ML estimates for possibly hypothetical materials

## C17H8F3N5 (space group P-1, no. 2)
ML-r²SCAN and r²SCAN+rVV10 results
αel: 34.7 Å³ per formula unit

## La4N2O3 (space group Pnma)
ML-hybrid DFT (HSE06) results
reflectance in the transparent region below the gap: 0.151

## Y3ZrGe4 (space group P2_1/m, no. 11)
ML-DFT (r2SCAN) results
ε2^inter(1 eV): 23.4

## SmCoCu (space group Pnma, no. 62)
ML-DFT (r2SCAN) results
11 component of the elastic stiffness tensor in Voigt notation: 124 GPa